At the ML model of the study of adsorption in HSE06 (starting from r2SCAN's structures) level, the (20-1) surface plane of Sr2AgZr3 [Cm] shows a HSE06 adsorption energy of O of -2.75 eV.